{"formula": "NaScAl3V4O14", "sg": "C2", "case": "at 300 K", "xc": "ML-r2SCAN+U", "monoisotopic lattice thermal conductivity [W m-1 K-1]": 5}
{"formula": "BiGaO3", "sg": "R3m", "xc": "ML-DFT-r2SCAN", "bulk modulus B [GPa]": 108}
{"formula": "Fe6 Mn2 O48 S9 Si7 Ti1", "sg": "P-1, no. 2", "xc": "ML-r2SCAN+U", "CBM effective mass [m_0]": 34}
{"formula": "La2Hf2O7(110)/Ba2PCl(0001) heterostructure", "xc": "ML-r2SCAN+rVV10 with HSE06 band edges", "E_v(La2Hf2O7) - E_v(Ba2PCl) [eV]": -3.0}